These calculated values have been blurred a little, so none is exact

monoclinic hafnium oxide [P2₁/c], aluminum–calcium complex (Al_Hf–Ca_Hf) by approximate HSE06 hybrid DFT (remark: the host may rearrange around Al_Hf–Ca_Hf(-1); the host may rearrange around Ca_Hf(0)) → pairing energy (positive means attraction) for Al_Hf (q = -1) + Ca_Hf (q = 0) ⇌ (Al_Hf–Ca_Hf) (q = -1) 1.36 eV
silicon (Si), selenium–nickel complex (Se_Si–Niᵢ) by approximate HSE06 hybrid DFT → pairing energy (positive means attraction) for Se_Si (q = 0) + Niᵢ (q = 0) ⇌ (Se_Si–Niᵢ) (q = 0) 0.42 eV
alpha-quartz SiO2 [P3221], vacancy of O next to a vacancy of Si by approximate HSE06 hybrid DFT (remark: a lower state of v_O–v_Si(+2) may be missing; v_O–v_Si(+2) may not be converged) → pairing energy (positive means attraction) for Va_O (q = +2) + Va_Si (q = 0) ⇌ (Va_O–Va_Si) (q = +2) 3.88 eV
monoclinic gallium oxide, sulfur–zinc complex (S_O–Zn_Ga) by approximate HSE06 hybrid DFT → pairing energy (positive means attraction) for neutral pair from neutral constituents 0.91 eV
alpha-alumina, magnesium–nitrogen complex (Mg_Al–N_O) by approximate HSE06 hybrid DFT → pairing energy (positive means attraction) for Mg_Al (q = 0) + N_O (q = +3) ⇌ (Mg_Al–N_O) (q = +3) 2.25 eV
wurtzite GaN [P63mc], C on N's site next to a vacancy of N by approximate HSE06 hybrid DFT → pairing energy (positive means attraction) for neutral pair from neutral constituents 3.29 eV